Properties predicted by machine learning for known or invented materials (not simulated directly).

According to ML-r2SCAN+rVV10 shifted to the HSE06 gap, Au2Co3VF24 (P-1, triclinic) has a n(0) of 1.82.

At the ML-DFT (r2SCAN) level, Ga2ZnCeLa5 (R3m, rhombohedral) shows a maximum integrated spin magnetization within an atomic sphere of 1.01 μ_B.

At the ML-r2SCAN+rVV10 and r2SCAN level, ZnSr2SbAs (Cmc2_1, orthorhombic) shows a polaron binding energy Ep (holes) of 14.0 meV.

At the ML-r2SCAN+rVV10 shifted to the HSE06 gap level, Ge26H38O2 (P-1, triclinic) shows a direct absorption onset at α = 1 μm⁻¹ of 1.82 eV.

According to ML-r2SCAN+rVV10, Ga2TeS2 (Cc, monoclinic) has an estimated change in the smallest direct energy gap per unit volumetric strain of -1.78 eV.

At the ML-DFT (r2SCAN) level, In3Au2PtScY2 (Amm2, orthorhombic) shows an imaginary relative permittivity (2nk) at 633 nm of 22.0.

According to ML-DFT (r2SCAN), Sc2Cu5C4 (Fmmm) has a ρλ of 17.3 ×10⁻¹⁶ Ω m².

At the ML-DFT (r2SCAN) level, the (102) surface of Ba4LiLuS6 (P21/m) shows an isotropic surface stress f (tensile positive) of 0.54 N/m.

At the ML-r2SCAN shifted to the HSE06 gap level, K2SbF5 (Cmcm) shows a n(0) of 1.533.

According to ML-DFT (r2SCAN), ZrHf2MgN4 (Imma, orthorhombic) has a largest principal plasma frequency of 5.94 eV.

At the ML-r2SCAN+rVV10 level, Ca7Tl8AgBi16 (C2/c) shows a bulk-to-shear modulus ratio of 2.70.

According to ML-DFT (r2SCAN), Ir3CoY2Ge4 (P-4m2, tetragonal) has an rms electron group velocity at EF of 3.95 ×10⁵ m/s.

According to ML-r2SCAN+rVV10 shifted to the HSE06 gap, Cd3Tl2Ba6Ge2Te12 (Cm, monoclinic) has an optical anisotropy Δn in the long-wavelength limit of 0.117.

According to ML-r2SCAN+rVV10, Ag9Cu3In3AlP8 (Amm2, orthorhombic) has a reflectance trough wavelength of 533 nm.

At the ML-r2SCAN+rVV10 level, ilmenite-type CaSnO3 (0001) on trirutile ZnSb2O6 (101) shows a closest atomic contact across the interface of 2.32 Å.

At the ML-r2SCAN+U+rVV10 level, CuB2O4 (copper metaborate) (P4_2/mcm, tetragonal) shows an energy by which FM order is favored over the best competing order of -5 meV per magnetic atom.